Estimated by a model fitted to DFT

According to ML-HSE06 hybrid DFT, Mg on Ga's site next to interstitial Cu in wurtzite GaN (space group P63mc) (remark: shallow levels aren't counted) has a (+1/0) CTL above the VBM of 1.2 eV.
According to surrogate HSE06 hybrid DFT, Ag at a substitutional site next to the Ni interstitial (Ag_Si–Ni_i) in diamond cubic silicon (space group Fd-3m, No. 227) (remark: shallow levels aren't counted) has a (+1/0) CTL above the VBM of 0.2 eV.